* CrTi2Se6 (C2/m): ML-r2SCAN+rVV10 plasma frequency 2.4 eV
* La4Sc (I4/mmm): ML-DFT (r2SCAN) plasma frequency 3.2 eV